Learned estimates of DFT results.

ML-r²SCAN+rVV10 predicts that Y$_{0.69}$Al$_{0.15}$Hf$_{0.16}$O$_{1.58}$ glass (remark: a learned potential made the glass) has a formation energy per atom of -3.7 eV atom⁻¹.
ML-r²SCAN+rVV10 predicts that GaRbTe$_2$ (space group I-42d, No. 122) (calculated at 300 K) has a phonon thermal conductivity of the isotopically pure crystal of 0.6 W/mK.
ML-r2SCAN predicts that Ba$_6$Co$_9$Cu$_4$Ir$_3$La$_2$ (space group P3m1, No. 156) has an enthalpy of formation of 0.0 eV atom⁻¹.
ML-r2SCAN predicts that crystalline Ta3Ni on amorphous ZrO2 with 7 O/nm² between them (remark: a learned potential made the glass; this method failed a lab check) has a Φ$_m$,eff of 3.9 eV.
ML-r2SCAN gives the (11-2) surface of ScTi5N6 (space group C2/m) an E$_{vac}$ − E$_F$ of 2.6 eV.
ML-r2SCAN predicts that the (111) face of CoMgSn (space group P4/nmm, No. 129) has an E$_{vac}$ − E$_F$ of 4.1 eV.
ML-r²SCAN+rVV10 predicts that K2Sc2USe6 (space group C2/m) (remark: without LO-TO splitting) has a highest-frequency Γ mode without LO–TO splitting of 252 cm-1.
ML-r²SCAN+rVV10 gives La$_{0.75}$Sr$_{0.25}$O$_{1.38}$ glass (remark: a learned potential made the glass) an elastic modulus (E) of 66 GPa.
ML-r2SCAN predicts that the (131) face of Cr$_2$V (space group Cmcm, No. 63) has an E$_{vac}$ − E$_F$ of 4.5 eV.
ML-r²SCAN+rVV10 gives Cl$_6$Cs$_2$LaNa (space group P2$_1$/c, No. 14) an enthalpy of formation of -2.5 eV atom⁻¹.
ML-r2SCAN gives Bi$_{0.73}$Ta$_{0.14}$Si$_{0.13}$O$_{1.71}$ glass (remark: a learned potential made the glass) a static relative permittivity of 24.
ML-r²SCAN+U and HSE06 predicts that BaMnO3 (space group Imm2) has a static relative permittivity of 20.
ML-r2SCAN predicts that Zn$_{0.68}$Ta$_{0.32}$O$_{1.48}$ glass (remark: a learned potential made the glass) has a static relative permittivity of 16.
ML-HSE06 gives As$_{0.31}$Si$_{0.25}$Se$_{0.23}$Te$_{0.21}$ glass (remark: a learned potential made the glass) an estimated electronic band gap ignoring tail states of 2.0 eV.
ML-r²SCAN+U and HSE06 gives Cs$_2$F$_6$TiTl (space group R-3m, No. 166) a high-frequency dielectric constant of 2.5.
ML-r²SCAN+rVV10 with HSE06 band edges predicts that tetragonal SrGa$_4$(101) on cubic perovskite RbCaF$_3$(110) (remark: this method failed a lab check) has an n-type SBH of 2.0 eV.
ML-r2SCAN gives the (001) face of Co$_6$GeTa$_5$ (space group Immm, No. 71) an adsorption energy E$_{ads}$ of O at the r2SCAN level of -2.3 eV.
ML-r²SCAN+rVV10 gives the 1L MoSi$_2$N$_4$/Zn(0001) interface an energy per unit area to separate the interface into unrelaxed slabs of 0.4 J/m².
ML-HSE06 with spin–orbit coupling gives an In$_{0.0625}$Ga$_{0.9375}$As/GaP heterostructure, strained to AlAs$_{0.8125}$P$_{0.1875}$ (001) (remark: this method failed a lab check) a CBM of GaP relative to In$_{0.0625}$Ga$_{0.9375}$As of 0.1 eV.
ML-r²SCAN+rVV10 gives Ba$_3$BiP (space group P2$_1$/c, No. 14) a hole effective mass m$_p$* of 1.7 m_0.
ML-r²SCAN+rVV10 with HSE06 band edges gives a film of Sb(0001) on Zr-terminated SrZrO$_3$(010) an n-type SBH of 2.9 eV.
ML-r2SCAN gives NaGa7Hf2N10 (space group P3m1) (at 300 K) a phonon thermal conductivity of the isotopically pure crystal of 32 W/mK.
ML-r²SCAN+rVV10 predicts that a stack of two ZnIn$_2$Se$_4$ monolayers (remark: this method failed a lab check) has a separation work of 0.34 J/m².
ML-HSE06 with spin–orbit coupling predicts that GaSb/Al0.4375Ga0.5625As0.25Sb0.75 on InP(001) (remark: this method failed a lab check) has a CBM of Al$_{0.4375}$Ga$_{0.5625}$As$_{0.25}$Sb$_{0.75}$ relative to GaSb of 0.1 eV.